Machine-learning estimates for real and hypothetical materials (not first-principles results).

tetragonal Ba3In2O6(001)/cubic InAs(110) heterostructure; ML-r2SCAN+rVV10 with HSE06 band edges; valence offset (film less substrate) -1.56 eV
TiCu/ZnS(001) stack; ML-r²SCAN; interface energy -0.52 J/m²